Estimates, from a fitted model

Columns: ML-estimated enthalpy of formation [eV/atom]; ML-estimated hardness [GPa]
NaF₂ is -1.92 0.91
PrCo₂Cl₇ is -1.65 1.44
BaTe₆O₁₃ is -1.39 3.50
InCl3 is -1.40 0.68
Ce2ZrAs3 is -1.50 5.4
FeAgCO is -0.37 4.85
K2NbCu2F11 is -2.72 2.09
OsBr4 is -0.31 1.13